Q: What does ML-r²SCAN+rVV10 with HSE06 band edges give for a hexagonal Co(10-10)/cubic CsH(110) stack (remark: this method failed a lab check)?
A: The Ec − EF at the interface is 0.40 eV.